ML estimates (not simulated directly)

[ML-r2SCAN+rVV10] CaHfSe3 (space group Pnma): CBM effective mass = 0.6 m_0
[ML-r2SCAN+rVV10] Sb (space group R-3m), dilute S solute: heat of solution with respect to the pure elemental solute = 0.2 eV